Estimated by a model fitted to DFT

Q: What does surrogate DFT-HSE06 give for Sn on Hf's site next to interstitial Hf in monoclinic HfO2 [P21/c]?
A: The pairing energy (Sn_Hf^{2-} + Hf_i^{2+} → (Sn_Hf–Hf_i)^{0}, positive = bound) is 2.23 eV.